LaNiIn (P-62m, No. 189) by ML-r2SCAN → unscreened free-electron (Drude) plasma energy 3.18 eV
Nb₆CrRu₅ (Cmmm, No. 65) by ML-r2SCAN → unscreened free-electron (Drude) plasma energy 4.00 eV
Rh₄GeBi₃ (Pm, No. 6) by ML-r2SCAN → unscreened free-electron (Drude) plasma energy 3.34 eV
K₄Mg₆Ga₃Au₁₃ (P-31m, No. 162) by ML-r2SCAN → unscreened free-electron (Drude) plasma energy 4.08 eV
LaPd2As2 (I4/mmm) by ML-r2SCAN → unscreened free-electron (Drude) plasma energy 4.31 eV
Cr2InS (R3m) by ML-r2SCAN → unscreened free-electron (Drude) plasma energy 2.21 eV
MnRuRhZn (F-43m) by ML-r2SCAN → unscreened free-electron (Drude) plasma energy 3.39 eV
YMgSe₂ (R3m, No. 160) by ML-r2SCAN → unscreened free-electron (Drude) plasma energy 1.55 eV
Sc₄In₁₅Cu₃Rh₈ (Pm, No. 6) by ML-r2SCAN → unscreened free-electron (Drude) plasma energy 3.39 eV
Ca₂La₃Nb₂N₇ (F-43m, No. 216) by ML-r2SCAN → unscreened free-electron (Drude) plasma energy 2.00 eV
SrIn₆Sn (P4/mmm, No. 123) by ML-r2SCAN → unscreened free-electron (Drude) plasma energy 5.71 eV
Sr₃Rh₄Al₄ (Immm, No. 71) by ML-r2SCAN → unscreened free-electron (Drude) plasma energy 3.52 eV
Sr₇In₅ (C2/m, No. 12) by ML-r2SCAN → unscreened free-electron (Drude) plasma energy 1.98 eV
Cu2IrO4 (Imma) by ML-r2SCAN → unscreened free-electron (Drude) plasma energy 1.35 eV
SrPd₈Ga₄ (I4/mmm, No. 139) by ML-r2SCAN → unscreened free-electron (Drude) plasma energy 4.40 eV
Ba2Cu3InGe4 (P-4m2) by ML-r2SCAN → unscreened free-electron (Drude) plasma energy 4.11 eV